Predictions of a model fitted to DFT for known or invented materials.

Crystal & Space group & Theory & Remark & Result \\
\hline
Ti(0001)–NiSi(210) interface & - & ML-r2SCAN+rVV10 & this method failed a lab check & interfacial work of separation 4.31 J/m^2 \\
a-Se$_{69}$As$_{21}$Te$_{10}$ & - & ML-r2SCAN+D3 & a learned potential made the glass & estimated electronic band gap ignoring tail states 1.43 eV \\
InAs–GaAs heterointerface (substrate: InAs(001)) & - & ML-HSE06 + SOC & this method failed a lab check & valence band offset of the first layer with respect to the second layer -0.31 eV \\
Sn$_{8}$TaNb$_{7}$O$_{28}$ & Cm, monoclinic & ML-r2SCAN+rVV10 & - & B$_{0}$ 68 GPa \\
Na$_{2}$InIrS$_{4}$ & R$\bar{3}$m, rhombohedral & ML-r²SCAN & - & shear modulus of elasticity 38.2 GPa \\
Fm-3m KF(100) on P4/mmm Ca3BN3(110) & - & ML-r2SCAN+rVV10 with HSE06 band edges & - & valence band offset of the film with respect to the substrate -6.46 eV \\
BaSnAs$_{2}$ (11$\bar{2}$) surface & C2/c, monoclinic & ML-r2SCAN+rVV10 & - & surface formation energy 0.58 J/m^2 \\
a-In$_{2}$O$_{3}$-Ga$_{2}$O$_{3}$-SiO$_{2}$ (16.5 mol% SiO$_{2}$ and 12.8 mol% Ga$_{2}$O$_{3}$, balance In$_{2}$O$_{3}$) & - & ML-r²SCAN & a learned potential made the glass & ε$_{s}$ 14.5 \\